{"compound": "Zr3TiMnSb7", "space_group": "R3", "method": "ML-r²SCAN", "400–700 nm absorption cross section per volume of a sphere in water in the small-particle limit [μm²/μm³]": 11.9}
{"compound": "BaCuSn5", "space_group": "P4/mmm", "method": "ML-r²SCAN", "400–700 nm absorption cross section per volume of a sphere in water in the small-particle limit [μm²/μm³]": 13.3}
{"compound": "Pd6CuBi", "space_group": "P4/mmm", "method": "ML-r²SCAN", "400–700 nm absorption cross section per volume of a sphere in water in the small-particle limit [μm²/μm³]": 14.8}
{"compound": "La4Ga3Ag3Au2", "space_group": "P21", "method": "ML-r²SCAN", "400–700 nm absorption cross section per volume of a sphere in water in the small-particle limit [μm²/μm³]": 21.2}